Estimates for ideal, clean interfaces

trigonal IrGe₄(101̄1)/cubic scandium trialuminide (110) interface by ML-estimated r2SCAN+rVV10 -> work of separation per unit area 2.31 J/m2
tetragonal InGaAs₂(001) [zincblende (100)]/rhombohedral thallium(I) oxide (0001) interface by ML-estimated r2SCAN+rVV10 -> work of separation per unit area 0.39 J/m2
trigonal IrGe₄(0001)/hexagonal magnesium(101̄0) interface by ML-estimated r2SCAN+rVV10 -> work of separation per unit area 2.17 J/m2
marcasite-type nickel diantimonide (010)/cubic TiRu(100) interface by ML-estimated r2SCAN+rVV10 -> work of separation per unit area 2.98 J/m2
AgMg(110)/Ta-ended ε-TaN-structured tantalum nitride (0001) by ML-estimated r2SCAN+rVV10 (remark: this method has passed no lab check, and failed one on pairs that react) -> interface separation energy 3.62 J/m2
cubic thorium mononitride (111)/fcc rhodium(111) interface by ML-estimated r2SCAN+rVV10 -> work of separation per unit area 5.3 J/m2
Fd-3m LaPt2(100) on I4/mmm Pt2Si(100) by ML-estimated r2SCAN+rVV10 -> work of separation per unit area 2.87 J/m2
I41/amd CaCrO4(110) on P-3m1 La2O3(0001) by ML-estimated r2SCAN+rVV10 -> work of separation per unit area 0.63 J/m2
hexagonal titanium(101̄0)/rock-salt mercury polonide (110) interface by ML-estimated r2SCAN+rVV10 -> work of separation per unit area 2.9 J/m2
tetragonal iron palladium (101)/fcc gold(111) interface by ML-estimated r2SCAN+rVV10 -> work of separation per unit area 2.8 J/m2
cubic MgAu(110)/hexagonal Pt₂B(0001) interface by ML-estimated r2SCAN+rVV10 -> work of separation per unit area 3.05 J/m2
R-3m NaHF2(11-20) on P21/m HfSe3(001) by ML-estimated r2SCAN+rVV10 -> work of separation per unit area 0.22 J/m2
cubic aluminum phosphide (110)/perovskite calcium stannate (100) interface by ML-estimated r2SCAN+rVV10 -> work of separation per unit area 2.08 J/m2
rhodium(001)/Sr-ended strontium stannate (010) by ML-estimated r2SCAN+rVV10 (remark: this method failed a lab check: a work of adhesion's change between two substrates) -> interface separation energy 1.23 J/m2
tetragonal Hf₅Te₄(100)/orthorhombic Ti₆Ge₅(010) interface by ML-estimated r2SCAN+rVV10 -> work of separation per unit area 1 J/m2
CuZn(110)/baddeleyite-structured zirconia(1̄11) by ML-estimated r2SCAN+rVV10 (remark: this method failed a lab check: a work of adhesion's change between two substrates) -> interface separation energy 0.84 J/m2